Estimates for ideal, clean interfaces

According to ML-r2SCAN+rVV10, the Y2C3(110) [I-43d]/Zr3GeO8(101) [I-42m] interface (remark: this method failed a lab check: work of separation) has a work of separation of 2.4 J/m².
According to ML-r2SCAN+rVV10, the HfTe2(0001) [P-3m1]/Co2AlSi2(0001) [P-3m1] interface has a work of separation of 0.5 J/m².
According to ML-r2SCAN+rVV10, the Cr(100) [Im-3m]/Dy(10-10) [P63/mmc] interface has a work of separation of 2.6 J/m².
According to ML-r2SCAN+rVV10, P-6m2 ZrTe(10-11) on Cmcm Ta3N5(001) (remark: this method failed a lab check: work of separation) has a work of separation of 3 J/m².
At the ML-r2SCAN+rVV10 level, the Ba2ZnSb2(110) [Ibam]/Ga2Te5(100) [I4/m] interface shows a work of separation of 0.7 J/m².
At the ML-r2SCAN+rVV10 level, the Ni3Sn4(100) [C2/m]/NaTmS2(10-14) [R-3m] interface (remark: this method failed a lab check: work of separation) shows a work of separation of 1.4 J/m².
According to ML-r2SCAN+rVV10, Pm-3m TbHg(100) on Pbcn BiVO4(010) (remark: this method failed a lab check: work of separation) has a work of separation of 3.2 J/m².
At the ML-r2SCAN+rVV10 level, the Zr5Si3(0001) [P63/mcm]/Ba2ZnN2(101) [I4/mmm] interface (remark: this method failed a lab check: work of separation) shows a work of separation of 2.2 J/m².